Estimated by a model fitted to DFT

| Crystal | Method | Remark | Work of separation [J/m²] |
|---|---|---|---|
| Al(111)/K2PdCl6(110) | estimated r²SCAN+rVV10 | this method failed a lab check: work of separation | 1.2 |
| ScSi(001)/TbMg(100) | estimated r²SCAN+rVV10 | - | 2.3 |
| TbZn(100)/LuS(100) | estimated r²SCAN+rVV10 | - | 1.8 |
| Na(110) on Ti-ended TiB2(0001) (aluminium diboride structure) | estimated r²SCAN+rVV10 | this method has passed no lab check, and failed one on pairs that react | 1.6 |
| Pd2Ge(10-10)/NbRu(101) | estimated r²SCAN+rVV10 | - | 3.8 |
| Tm(0001)/LaS(100) | estimated r²SCAN+rVV10 | - | 1.6 |
| TiAl(101)/Si-terminated Ti3SiC2(0001) | estimated r²SCAN+rVV10 | this method has passed no lab check, and failed one on pairs that react | 3.9 |
| TaS3(10-1)/Ta(110) | estimated r²SCAN+rVV10 | - | 2.9 |
| Sb(0001)/YF3(111) | estimated r²SCAN+rVV10 | this method failed a lab check: a work of adhesion's change between two substrates | 0.3 |
| Pnma ZrGe(001) on C2/c NdNbO4(22-1) | estimated r²SCAN+rVV10 | this method failed a lab check: work of separation | 1.5 |
| ZrSiS(001)/Ta2Ni(110) | estimated r²SCAN+rVV10 | - | 2.9 |
| P-6m2 WC(11-20) on Fm-3m K2Te(110) | estimated r²SCAN+rVV10 | this method failed a lab check: work of separation | 1.1 |
| Hf(0001)/brookite-structured TiO2(110) | estimated r²SCAN+rVV10 | this method failed a lab check: a work of adhesion's change between two substrates | 2.9 |
| cubic C(110)/BaSnF6(01-12) | estimated r²SCAN+rVV10 | - | 0.5 |
| Cr(110)/TiAl-terminated Ti3AlC(001) | estimated r²SCAN+rVV10 | this method has passed no lab check, and failed one on pairs that react | 3.3 |
| I4/mmm TiAl3(112) on Pm-3m ErMg(110) | estimated r²SCAN+rVV10 | - | 2.4 |